# Surrogate-model predictions for materials that may not exist (not first-principles results)

[ML-DFT-r2SCAN] CdBeGe2P4 in I-4, temperature: 300: direction-averaged phonon thermal conductivity of the isotopically pure crystal at 300 K from the Boltzmann transport equation with r2SCAN = 22 W/(m·K)
[ML-DFT-r2SCAN] PdCu2F8 in P21/c, at 300 kelvin: lattice thermal conductivity κl in the absence of isotopic disorder = 2.4 W/(m·K)
[ML-DFT-r2SCAN] GaYAg2S4 in I-4, at 300 kelvin: lattice thermal conductivity κl in the absence of isotopic disorder = 0.5 W/(m·K)
[ML-r2SCAN+rVV10] MgGa2PbAs4 in I-42m: direction-averaged phonon thermal conductivity of the isotopically pure crystal at 300 K from the Boltzmann transport equation with r2SCAN = 10 W/(m·K)
[ML-r2SCAN+rVV10] CeLa3K4S8 in P2/c, at 300 kelvin: lattice thermal conductivity κl in the absence of isotopic disorder = 3.0 W/(m·K)
[ML-DFT-r2SCAN] NbCa5N5 in Pbcm: direction-averaged phonon thermal conductivity of the isotopically pure crystal at 300 K from the Boltzmann transport equation with r2SCAN = 4 W/(m·K)
[ML-DFT-r2SCAN] W2CuYBa4O12 in P4/mmm: direction-averaged phonon thermal conductivity of the isotopically pure crystal at 300 K from the Boltzmann transport equation with r2SCAN = 2.2 W/(m·K)
[ML-DFT-r2SCAN] PtPdBaO6 in P312, at 300 kelvin: lattice thermal conductivity κl in the absence of isotopic disorder = 6 W/(m·K)